ML-r2SCAN+rVV10 gives the Bi_In + In_Bi antisite pair in In2BiAs3 in I-4m2 (charge: 0) an energy to exchange two nearby atoms of 0.56 eV.